| formula | symmetry | theory | formation energy from the elements [eV atom⁻¹] |
|---|---|---|---|
| tetragonal MgV2Ni9 | P4/mmm, tetragonal | ML-DFT-r2SCAN | -0.2 |
| Ga4SnSb2S | I-4 | ML-DFT-HSE06 | -0.2 |
| hexagonal Hf2ScCu4NiGe4 | P6/mmm, hexagonal | ML-DFT-r2SCAN | -0.5 |
| orthorhombic Ta29AsN50 | Amm2, orthorhombic | ML-r2SCANh | -1.2 |